ML-r2SCAN gives SrPdZnSi2 in #119 a free-carrier plasma frequency of 5.25 eV.
ML-r2SCAN predicts that Mg2Pt5Er in #55 has a free-carrier plasma frequency of 3.80 eV.